Estimates from a network trained on simulations for materials that may not exist.

Pu$_{3}$AlTl$_{3}$Ag$_{4}$S$_{11}$ [P-1], temperature: 300; ML-r²SCAN+rVV10; isotropic average of the lattice thermal conductivity tensor at room temperature without isotopic disorder (phonon Boltzmann equation, r2SCAN meta-GGA): 0.5 W/(m K)
Zr$_{0.66}$Si$_{0.34}$O$_{0.959}$N$_{0.694}$ glass; ML-r²SCAN with HSE06's shift (remark: a learned potential made the glass; this method failed a lab check); predicted band gap energy by the Tauc method: 3.5 eV
SrHfO$_{3}$/NaNbO$_{3}$, pseudomorphic on NaTa$_{0.5}$Sb$_{0.5}$O$_{3}$(001); an ML model of a dielectric-dependent hybrid + spin-orbit coupling (remark: this method failed a lab check); conduction band discontinuity ΔE$_{c}$ (positive if higher in NaNbO$_{3}$): -2.6 eV
YGa(VO$_{4}$)$_{2}$ [I-4m2]; ML-DFT (r2SCAN); ε(0): 15
beta-cobalt, dilute Ti impurity; ML-DFT (r2SCAN); solution enthalpy referenced to the pure solute element: -0.8 eV
Ca$_{2}$AgAsSe [P-6m2]; ML-DFT (r2SCAN); electron band mass: 0.16 m_e
YLa$_{2}$Hf$_{2}$N$_{5}$ [C2/m], (31-2) face; ML-DFT (r2SCAN); electron work function: 1.6 eV
Ge$_{39}$Te$_{9}$S$_{52}$ glass; an ML model of a learned potential; volumetric mass density: 3.4 g cm⁻³
Sr3Ca3Zr4Ti2N12 [P4mm], (100) surface; ML-DFT (r2SCAN); ionization energy: 3.3 eV
Mn2Pt6B [Fm-3m], (111) surface; ML-DFT (r2SCAN); E$_{surf}$: 1.6 J/m²
Nd$_{4}$Bi$_{3}$SbS$_{12}$ [Pca2$_{1}$]; ML-r²SCAN+rVV10; electron band mass: 0.6 m_e
Ge$_{8}$N$_{5}$ [P-4m2]; ML-DFT (r2SCAN); electron-phonon resistivity at 300 K: 39 micro-ohm cm
ZnTe/ZnCdTe (93.75% Zn), pseudomorphic on InP(001); ML-HSE06 + spin-orbit coupling (remark: this method failed a lab check); conduction band discontinuity ΔE$_{c}$ (positive if higher in Zn$_{0.9375}$Cd$_{0.0625}$Te): -0.1 eV
CuGa$_{2}$ deposited on Ge(111); ML-r²SCAN with HSE06 band edges (remark: this method failed a lab check); electron injection barrier: 0.7 eV
H3BrOF6 [Pban]; ML-r²SCAN+rVV10 (remark: without LO-TO splitting); top zone-centre optical mode: 3617 cm⁻¹
AlGaSb (50% Al)/Al$_{0.9375}$Ga$_{0.0625}$As$_{0.9375}$Sb$_{0.0625}$, pseudomorphic on GaAs(001); ML-HSE06 + spin-orbit coupling (remark: this method failed a lab check); conduction band discontinuity ΔE$_{c}$ (positive if higher in Al$_{0.9375}$Ga$_{0.0625}$As$_{0.9375}$Sb$_{0.0625}$): 0.1 eV
70.4SnO$_{2}$·11.7Al$_{2}$O$_{3}$·17.9MgO glass; ML-DFT (r2SCAN) (remark: a learned potential made the glass); static relative permittivity: 13
monolayer MoSe2 on NiSi2(111); ML-r²SCAN+rVV10 with HSE06 band edges (remark: this method failed a lab check); electron injection barrier: 0.7 eV
CsZr2P3 [Im-3m]; ML-r²SCAN+rVV10; bulk modulus B: 69 GPa
YSc$_{2}$N$_{3}$ [P-3m1], holmium substituting for yttrium, in the growth limit that most favours this defect; ML-r²SCAN with HSE06 band edges (remark: further charges may be stable); defect formation energy with E$_{F}$ halfway between the VBM and CBM: 0.0 eV
Na2MnGeSe4 [Pmm2]; ML-DFT (r2SCAN); effective mass of holes: 2.3 m_e
Hf$_{6}$Mg$_{2}$Ti$_{3}$SeS$_{19}$ [P1], (001) face, from the bulk band edges; ML-r²SCAN+rVV10; ionization energy: 6.3 eV
Co$_{39}$Mo$_{19}$Sc$_{11}$B$_{31}$ glass; ML-DFT (r2SCAN) (remark: a learned potential made the glass; the modulus is about 15% above a fully relaxed glass's); elastic modulus: 188 GPa
Dy2O3 [Ia-3], Zr on Dy's site; ML-r²SCAN with HSE06 band edges (remark: further charges may be stable; 4f levels left out); (+/0) CTL above the VBM: 4.8 eV